* a-ZrO2/largely disordered HfTi interface, with 7 O/nm² at the interface: ML-r²SCAN (remark: a learned potential made the glass) unrelaxed W_sep 3.70 J/m2
* Hf2Au/Ga2AsSb(001) metal-semiconductor junction: ML-r2SCAN with HSE06 band edges (remark: this method failed a lab check) Ec − EF at the interface -0.02 eV
* BiPtCu in P213, (100) surface: an ML model of the study of adsorption in HSE06+D4 (starting from r2SCAN's structures) adsorption energy E_ads of CO calculated using HSE06 with the D4 dispersion correction -1.31 eV
* C2/m ZnV2O6(001) on R-3m GeSb2Te4(0001): ML-r2SCAN+rVV10 (remark: this method failed a lab check) work of separation 0.28 J/m2
* monolayer PbI2/TiS2: ML-r2SCAN+rVV10 with HSE06 band edges (remark: this method failed a lab check) Ec − EF at the interface 1.69 eV
* LaMn6As4 in P-6m2: ML-r²SCAN bulk modulus B 71 GPa
* ZnGa4As4Te(11-20) surface in R3m: ML-r²SCAN specific surface energy 0.57 J/m2
* InP channel with an a-Y0.6Al0.4O1.5 dielectric: ML-r2SCAN with hybrid band edges (remark: a learned potential made the glass; this method failed a lab check) barrier height for electrons going from InP to Y0.6Al0.4O1.5 2.64 eV
* NiAs(10-10)/La2O2Te(103) contact: ML-r2SCAN+rVV10 with HSE06 band edges (remark: this method failed a lab check) Ec − EF at the interface 1.99 eV
* (C4H4O2)(C2I2) in P-1: ML-DD-r2SCANH with spin-orbit coupling predicted bandgap energy 4.44 eV
* ZrF4 in I41/a: ML-r²SCAN predicted bandgap energy 6.22 eV
* melt-quenched amorphous W61Co7Sc5N27: ML-r²SCAN (remark: a learned potential made the glass) formation energy -0.01 eV/atom
* Pd9InSb2 in P4/mmm: ML-r²SCAN formation energy per atom -0.43 eV/atom
* melt-quenched amorphous Zr16B18N19H47 (ρ = 2.153 g/cm³): ML-r2SCAN+rVV10 (remark: a learned potential made the glass) E-modulus 153 GPa
* Hf4BN3 in P63/mmc, (20-21) surface: ML-r²SCAN work function Φ 3.21 eV
* film of CuBr(110) on Cr4GaC3(0001) [P63/mmc], lattice match 2: ML-r2SCAN+rVV10 (remark: this method failed a lab check) work of separation 2.05 J/m2
* In0.5Ga0.5As0.9375Sb0.0625/Cd0.0625Mg0.9375S0.75Te0.25 heterostructure (substrate: InP(001)): ML-HSE06 + spin-orbit coupling (remark: this method failed a lab check) barrier height for holes going from In0.5Ga0.5As0.9375Sb0.0625 to Cd0.0625Mg0.9375S0.75Te0.25 1.28 eV
* melt-quenched amorphous (SiO2)0.69(MgO)0.31: ML-r²SCAN (remark: a learned potential made the glass) predicted Eg (with band tails) 4.39 eV
* Sc5HfPd6 in Immm: ML-r²SCAN plasma energy 5.45 eV
* ScTa3SiC2 in Cm: ML-r²SCAN predicted bandgap energy 0.00 eV
* ThW6Te8(0001) surface in R-3: ML-r²SCAN specific surface energy 0.50 J/m2
* HfCo7Rh3 in C2/m: ML-r²SCAN shear modulus 80 GPa
* ZnV2O6(001)/Bi2O2Se(101): ML-r2SCAN+rVV10 with HSE06 band edges barrier height for holes going from ZnV2O6 to Bi2O2Se -2.07 eV
* CdTe/CdS0.25Te0.75 heterostructure (substrate: Hg0.625Mg0.375Se(001)): ML-HSE06 + spin-orbit coupling (remark: this method failed a lab check) barrier height for electrons going from CdTe to CdS0.25Te0.75 -0.33 eV